crystal; space group; system; theory; remark; result
TmCoGe3; I4mm; -; ML-DFT (r2SCAN); without LO-TO splitting; ω_max(Γ) 298 cm^-1
lithium fluoride (001)/cadmium(0001) interface; -; -; ML-r2SCAN+rVV10 with HSE06 band edges; -; electron injection barrier 5.9 eV
Im-3m tungsten(110) on top of F-43m gallium antimonide (111)A; -; -; ML-r2SCAN+rVV10; this method failed a lab check; work of separation 2.7 J m⁻²
(001)-oriented GdIrO3 surface; P21/c; from the bulk band edges; ML-DFT (r2SCAN); -; ionization potential (IP) 4.6 eV